Surrogate-model predictions

According to estimated HSE06, As at a Ge site paired with a C_i interstitial in germanium has a defect-pair binding energy for As_Ge(+1) + C_i(-1) + e⁻ → As_Ge–C_i(-1) of 0.76 eV.
At the ML-predicted HSE06 level, Ta on In's site next to Zr on In's site in CuAu-I ordered InGaAs2 (an ordered alloy) shows a binding energy of the +1 complex of 0.08 eV.